ML-r2SCAN meta-GGA predicts that LuRh2Ge2 [#129] has a calculated density of 10.2 g/cm3.
ML-r2SCAN meta-GGA gives Ba2As4Pd5Rh5 [#71] a calculated density of 9.3 g/cm3.